# ML estimates for real and hypothetical materials

We ran ML-r2SCAN shifted to the HSE06 gap + SOC on triclinic BaSrCaTe3 (P-1) and found that its estimated onset above band gap is 0.617 eV. We ran ML-r2SCAN+rVV10 and r2SCAN on rhombohedral ordered Bi2Te1.5S1.5 (R3m) and found that its strongest infrared line is 84 cm-1. When monoclinic Hf7MnZn2Ga2 (C2/m) is calculated with ML-r2SCAN, the states at Fermi level with spin-orbit coupling is 0.639 per eV per atom. When Sr4InGe3 (Pmm2) is calculated with ML-r2SCAN, the resistivity times mean free path along worst axis is 433 ×10⁻¹⁶ Ω m². When Sc3Sr2Co (Cmmm) is calculated with ML-r2SCAN, the interband ε2 (1.5 eV) is 17.3. We ran ML-r2SCAN+rVV10 on monoclinic Cs8Ag2N (C2/m) and found that its elastic constant (C44) is 0.8 GPa. We ran ML-r2SCAN on tetragonal La2Mg4Ni8O7 (I4mm) and found that its rms Fermi velocity is 2.41 ×10⁵ m/s. When trigonal CaIr9 (P-3m1) is calculated with ML-r2SCAN, the volume is 15.7 Å³/atom.